formula & theory & remark & electron barrier from the first layer into the second [eV] \\
\hline
In0.125Al0.875As/Al0.0625Ga0.9375As on Al0.8125Ga0.1875As(110) & ML-HSE06 with spin–orbit coupling & this method failed a lab check & -0.10 \\